Surrogate-model predictions

{"compound": "cubic ZrIr3(100)/monoclinic MoO2(010)", "method": "ML-predicted r2SCAN+rVV10", "work of separation per unit area [J/m²]": 2.75}
{"compound": "body-centered tetragonal In(101)/orthorhombic TiGe2(010)", "method": "ML-predicted r2SCAN+rVV10", "work of separation per unit area [J/m²]": 1.39}
{"compound": "Pnma ZrGe(010) on P4/nmm TaMoN(001)", "method": "ML-predicted r2SCAN+rVV10", "work of separation per unit area [J/m²]": 1.73}
{"compound": "bcc Ta(110)/trigonal Sc2C(0001)", "method": "ML-predicted r2SCAN+rVV10", "work of separation per unit area [J/m²]": 3.23}
{"compound": "orthorhombic Fe3Al2Si4(021)/rhombohedral MoB2(10-11)", "method": "ML-predicted r2SCAN+rVV10", "work of separation per unit area [J/m²]": 4.4}
{"compound": "C15 MgCu2(100)/fcc Cu(100)", "method": "ML-predicted r2SCAN+rVV10", "work of separation per unit area [J/m²]": 3.2}
{"compound": "Im-3m Fe(110) on P41212 TeO2(101)", "method": "ML-predicted r2SCAN+rVV10", "remark": "this method failed a lab check: work of separation", "work of separation per unit area [J/m²]": 2.2}
{"compound": "TiSi2(010) (Fddd)/cubic MgAg(100)", "method": "ML-predicted r2SCAN+rVV10", "work of separation per unit area [J/m²]": 2}
{"compound": "TaN(10-11) (P-62m)/rhombohedral Ga2O3(01-12)", "method": "ML-predicted r2SCAN+rVV10", "remark": "this method failed a lab check: work of separation", "work of separation per unit area [J/m²]": 2.29}
{"compound": "Pm-3m Ti3InN(100) on P63/mmc Co(0001)", "method": "ML-predicted r2SCAN+rVV10", "work of separation per unit area [J/m²]": 4.12}
{"compound": "Hf-ended HfB2(0001) (aluminium diboride type) covered by Re(0001)", "method": "ML-predicted r2SCAN+rVV10", "remark": "this method has passed no lab check, and failed one on pairs that react", "interface separation energy [J/m²]": 5.25}
{"compound": "cubic Co2MnSi(111)/trigonal MgAl2C2(0001)", "method": "ML-predicted r2SCAN+rVV10", "remark": "this method failed a lab check: work of separation", "work of separation per unit area [J/m²]": 2.68}
{"compound": "cubic SrTl(100)/rock-salt NdTe(100)", "method": "ML-predicted r2SCAN+rVV10", "work of separation per unit area [J/m²]": 0.92}
{"compound": "rock-salt TbTe(100)/D022 NbGa3(001)", "method": "ML-predicted r2SCAN+rVV10", "work of separation per unit area [J/m²]": 1.54}
{"compound": "cubic Rb2PtCl6(110)/orthorhombic CrSBr(001)", "method": "ML-predicted r2SCAN+rVV10", "work of separation per unit area [J/m²]": 0.2}
{"compound": "tetragonal Na2HgO2(110)/hexagonal BeO(11-20)", "method": "ML-predicted r2SCAN+rVV10", "work of separation per unit area [J/m²]": 1.13}
{"compound": "cementite-type Cr3C(001)/tetragonal CoPt(101)", "method": "ML-predicted r2SCAN+rVV10", "work of separation per unit area [J/m²]": 5.01}
{"compound": "cubic NbO(100)/cubic Fe(100)", "method": "ML-predicted r2SCAN+rVV10", "work of separation per unit area [J/m²]": 5.09}
{"compound": "NiAs-type RhTe(10-11)/tetragonal Hf3Te2(001)", "method": "ML-predicted r2SCAN+rVV10", "work of separation per unit area [J/m²]": 0.72}
{"compound": "tetragonal Pd4S(100)/pyrochlore La2Sn2O7(100)", "method": "ML-predicted r2SCAN+rVV10", "remark": "this method failed a lab check: work of separation", "work of separation per unit area [J/m²]": 1.77}
{"compound": "hexagonal NbSi2(0001)/L12 HfIr3(111)", "method": "ML-predicted r2SCAN+rVV10", "work of separation per unit area [J/m²]": 5.31}
{"compound": "tetragonal Ni3P(110)/fcc Ni(110)", "method": "ML-predicted r2SCAN+rVV10", "work of separation per unit area [J/m²]": 3.48}
{"compound": "TiO2(101) (rutile structure) covered by Ce(001)", "method": "ML-predicted r2SCAN+rVV10", "remark": "this method failed a lab check: a work of adhesion's change between two substrates", "interface separation energy [J/m²]": 2.45}
{"compound": "hexagonal MgB2(0001)/bcc Li(100)", "method": "ML-predicted r2SCAN+rVV10", "work of separation per unit area [J/m²]": 3.86}